Calculated results with some random noise added

| formula | space group | case | method | result |
|---|---|---|---|---|
| 4H-SiC | P63mc | Mg on Si's site next to a vacancy of C | approximate DFT-HSE06 | E(0/-) - E$_{VBM}$ 1.72 eV |
| w-AlN | - | Zr–Be defect pair (Zr$_\text{Al}$–Be$_\text{Al}$) | approximate DFT-HSE06 | E(+/0) - E$_{VBM}$ -0.04 eV |